{"formula": "Mg4In4SiS12", "sg": "Pnma", "xc": "ML-r2SCAN", "remark": "without LO-TO splitting", "highest-frequency Γ mode without LO–TO splitting [cm⁻¹]": 512}
{"formula": "amorphous Se87La13 oxynitride with 36% N", "xc": "ML-r2SCAN+rVV10", "remark": "a learned potential made the glass", "material density [g cm⁻³]": 4.40}